{"formula": "Mg₃SrBi₆Se₁₃", "sg": "P2₁/m", "xc": "ML-r2SCAN+rVV10", "predicted E_gap [eV]": 1.12}
{"formula": "(110) La₂Bi₇O₁₄ surface", "sg": "P1", "xc": "ML-r2SCAN", "specific surface energy [J m-2]": 0.39}